BF4Fe15H12N3O (#2); ML-r2SCAN+rVV10; formation energy: -0.44 eV per atom
AgCaSnY3Zn6 (#6); ML-r²SCAN; modulus of rigidity (G): 35.6 GPa